Neural-network predictions for known or invented materials

With ML-r2SCAN meta-GGA, we obtain for Sc2IrPt3Ga4 (P4/mbm) an interband ε2 (2 eV) of 18.
With ML-HSE06 hybrid DFT, we obtain for C12H14N4S2 (P-1) a reflectance below the gap of 0.07.
With ML-r2SCAN meta-GGA, we obtain for Mg2Cd3TeS4 (P1) a mean phonon frequency of 184 cm-1.
Calculations on the neutral barium vacancy in Ba5La (P6/mmm) (under barium-rich conditions) with ML-r2SCAN meta-GGA yield a change of net moment of 0.3 μB.
With ML-r2SCAN meta-GGA, we obtain for Cd6Ca3Te4S5 (P1) (at a temperature of 300 K) a lattice thermal diffusivity of 0.8 mm²/s.
Calculations on UO5 (Cmcm) with ML-r2SCAN+rVV10 yield an elastic constant (C33) of 81 GPa.
Calculations on Pt5CuCo3MnHf8 (P4mm) with ML-r2SCAN meta-GGA yield an interband ε2 (5 eV) of 12.
With ML-r2SCAN meta-GGA, we obtain for Sb6CrTe8 (Fm-3m) a spin polarisation of current of 42 %.
Calculations on Pd8Y2Ge (P4/mmm) with ML-r2SCAN meta-GGA yield a colour CIELAB (L*) of 79.
With ML-HSE06 hybrid DFT, we obtain for Sb2H8MoO4 (C2/m) an estimated band gap with spin-orbit coupling of 3.0 eV.
Calculations on Li6Cd2Si3HgO12 (Pmn2_1) with ML-r2SCAN meta-GGA yield a reflectance below the gap of 0.08.
With ML-r2SCAN meta-GGA, we obtain for Rb2SiOS2 (C2/m) a mean phonon frequency of 248 cm-1.